Rough figures, taken from calculations and perturbed at random.

The entry for a complex of aluminum at a substitutional site and an interstitial iron atom (Al_Si–Fe_i) in diamond cubic Si records the approximate HSE06 binding energy Eb (isolated defects minus complex) for neutral pair from neutral constituents as about 1.24 eV.
Modelling a complex of magnesium at the zirconium position and tantalum at the zirconium position (Mg_Zr–Ta_Zr) in monoclinic ZrO2 with approximate HSE06, one finds that the binding energy Eb (isolated defects minus complex) for neutral pair from neutral constituents is about 3.18 eV.
For a complex of fluorine at the oxygen position and antimony at the germanium position (F_O–Sb_Ge) in rutile GeO2 (P42/mnm, no. 136), we find the approximate HSE06 binding energy Eb (isolated defects minus complex) for neutral pair from neutral constituents to be about 0.0 eV.
In approximate HSE06, the binding energy Eb (isolated defects minus complex) for neutral pair from neutral constituents associated with a complex of nitrogen at the oxygen position and a lanthanum monovacancy (N_O–V_La) in hexagonal La2O3 (P-3m1, no. 164) (remark: the host may rearrange around N_O–v_La(0); the host may rearrange around v_La(0)) is 3.9 eV.
What does approximate HSE06 give for the binding energy Eb (isolated defects minus complex) for neutral pair from neutral constituents of a complex of boron at a substitutional site and an interstitial oxygen atom (B_Ge–O_i) in diamond-cubic Ge (Fd-3m, no. 227)? about 1.5 eV.
For a complex of boron at the gallium position and tin at the gallium position (B_Ga–Sn_Ga) in ZB GaAs, the approximate HSE06 binding energy Eb (isolated defects minus complex) for neutral pair from neutral constituents is 0.5 eV.
Approximate HSE06 | C on N's site next to P on N's site in wurtzite GaN (P63mc) | binding energy Eb (isolated defects minus complex) for neutral pair from neutral constituents | about 1.0 eV
Based on approximate HSE06, the binding energy Eb (isolated defects minus complex) for neutral pair from neutral constituents for a complex of nitrogen at the oxygen position and an oxygen monovacancy (N_O–V_O) in rhombohedral perovskite LaAlO3 is estimated at about 2.2 eV.
